Properties predicted by machine learning (not calculations)

We ran ML-r2SCAN on Zn5Rh3 (I4/mmm) and found that its shear wave velocity is 2.63 km/s.